Surrogate-model predictions for known or invented materials (not first-principles results)

| Formula | Symmetry | Case | Theory | Remark | Result |
|---|---|---|---|---|---|
| RbV(TeO4)2 | C2/m | - | ML-r²SCAN+U | - | electron effective mass m* 1.66 m_0 |
| TlCuGaO4 | P21/m | neutral Cu vacancy defect, μ_Cu at the Cu-rich limit | ML-r²SCAN | - | energy of formation 2.97 eV |
| (120) AgGaSiO4 surface | I-4 | from the bulk band edges | ML-HSE | - | VBM depth below vacuum 8.09 eV |
| Cu3Au (111) bonded to Si2N2O (010) | - | - | ML-r²SCAN+rVV10 with HSE06 band edges | - | n-type Schottky barrier height 4.37 eV |
| KErTi2S6 | Pmc21 | - | ML-r²SCAN+rVV10 | 4f levels left out | estimated energy gap 0.91 eV |
| BaZrO3 (100) (Pm-3m)/CsH (100) (Fm-3m) heterojunction | - | - | ML-r²SCAN+rVV10 with HSE06 band edges | - | ΔEv (film relative to the substrate) -0.84 eV |
| Zr6Ni7Al6 | P63mc | (21-30) surface | ML-r²SCAN | - | E_surf 2.14 J/m2 |
| CuSnAl4N2H16I4Br2 | P1 | - | ML-optB86b-vdW | - | estimated energy gap 1.25 eV |
| Zn0.8125Cd0.1875S/GaAs0.625P0.375 on GaAs(110) | - | - | ML-HSE06 with spin–orbit coupling | this method failed a lab check | ΔEv (first layer relative to the second layer) -1.34 eV |
| Y2Ge3Ru2O12 | P-1 | - | ML-r²SCAN | - | lattice contribution to the thermal conductivity at 300 K (directional average, single isotope per element, r2SCAN + BTE) 6.0 W/mK |
| C5H6TmN8 | Fdd2 | - | ML-r²SCAN+rVV10 | - | electron effective mass m* 8.3 m_0 |
| SrGa2 (strontium digallide) | P-3m1 | (11-20) facet | an ML model of the study of adsorption in HSE06 (starting from r²SCAN's structures) | - | OH adsorption energy (HSE06) -1.54 eV |
| (11-2) Tl6Se2O surface | C2/m | - | ML-r²SCAN+rVV10 | - | E_surf 0.30 J/m2 |
| KH5S8N10 | C2 | - | ML-r²SCAN | - | hole mass 7.8 m_0 |
| (100) Ca3MoN4 surface | P21/m | - | ML-r²SCAN | - | VBM depth below vacuum 3.33 eV |
| CaCdSO5 | Cccm | - | ML-HSE | - | estimated energy gap 4.72 eV |